crystal & symmetry & theory & imaginary part of the dielectric constant due to interband transitions at 0.75 eV \\
\hline
Sr2La4Ga12Cu3Pt9 & P4/mbm & ML-r²SCAN & 50 \\